Estimates from a network trained on simulations for known or invented materials:

ML-r²SCAN+rVV10 run on Cu₃Au(111)/1L HfS₂ contact finished: energy per unit area to separate the interface into unrelaxed slabs = 0.80 J/m²
ML-r²SCAN+rVV10 run on monolayer HfS2 on NbSe2 finished: energy per unit area to separate the interface into unrelaxed slabs = 0.26 J/m²
ML-r²SCAN+rVV10 run on 1T-TaS₂/1L GaSe contact finished: energy per unit area to separate the interface into unrelaxed slabs = 0.27 J/m²
ML-r²SCAN+rVV10 run on Ti₂CCl₂/1L h-BN contact finished: energy per unit area to separate the interface into unrelaxed slabs = 0.26 J/m²
ML-r²SCAN+rVV10 run on Mg(0001)/1L PtS₂ contact finished: energy per unit area to separate the interface into unrelaxed slabs = 2.00 J/m²
ML-r²SCAN+rVV10 run on monolayer SnS2 on ZrTe2 finished: energy per unit area to separate the interface into unrelaxed slabs = 0.22 J/m²
ML-r²SCAN+rVV10 run on CoSi₂(111)/1L h-BN contact finished: energy per unit area to separate the interface into unrelaxed slabs = 0.29 J/m²
ML-r²SCAN+rVV10 run on monolayer PbI2 on Fe(110) finished: energy per unit area to separate the interface into unrelaxed slabs = 1.32 J/m²
ML-r²SCAN+rVV10 run on NbSe₂/1L WSe₂ contact finished: energy per unit area to separate the interface into unrelaxed slabs = 0.32 J/m²
ML-r²SCAN+rVV10 run on Tl(101̄0)/1L phosphorene contact finished: energy per unit area to separate the interface into unrelaxed slabs = 0.48 J/m²
ML-r²SCAN+rVV10 run on Zn(0001)/1L WSSe (S side down) contact finished: energy per unit area to separate the interface into unrelaxed slabs = 0.45 J/m²
ML-r²SCAN+rVV10 run on V(110)/1L MoSi₂N₄ contact finished: energy per unit area to separate the interface into unrelaxed slabs = 1.10 J/m²